Compound  Space group  System  Method  Result
NbGdNaRbO5  P4/nmm, #129  -  ML-r2SCAN meta-GGA  zero point energy 56.5 meV/atom
MgNiB2  P21/m, #11  -  ML-r2SCAN meta-GGA  universal anisotropy index 0.90
NbAuGe  P63mc  -  ML-r2SCAN meta-GGA  bulk over shear modulus 3.87
Al2Cd2Se3S2  P-3m1, #164  -  ML-r2SCAN+rVV10 shifted to the HSE06 gap  estimated onset above band gap 0.948 eV
Zr3Ti2NbN6  C2/m  -  ML-r2SCAN meta-GGA  interband ε2 (1.5 eV) 9.0
NiKH3  Pm-3m, #221  -  ML-r2SCAN+U and HSE06  refractive index 2.33
Sr2Ag6Si5  I4/mmm  -  ML-r2SCAN meta-GGA  permittivity at 633 nm (ε2) 8.9
Pb3CaO4  Cmmm  at 300 K  ML-r2SCAN+rVV10  isochoric heat capacity 2.09 MJ/(m³ K)
Zn2BaF6  Cc, #9  -  ML-r2SCAN + SOC  conduction spin splitting coefficient α 0.0547 eV Å
TlCuGd  P-62m, #189  -  ML-r2SCAN meta-GGA  rms Fermi velocity 4.59 ×10⁵ m/s
SrAgCu  P21/c  -  ML-r2SCAN meta-GGA  absorption of a small sphere in water (700 to 1350 nm) 5.94 μm²/μm³
P63/mmc Re(0001) on P42/nmc HfO2(100), fit 3  -  -  ML-r2SCAN+rVV10  interface dipole 2.03 eV